Estimated by a model fitted to DFT

According to ML-predicted r2SCAN+rVV10, CsH(100) (Fm$\bar{3}$m) with a Cu(100) (Fm$\bar{3}$m) overlayer (remark: this method failed a lab check: work of separation) has a work of separation W$_{sep}$ of 0.83 J/m2.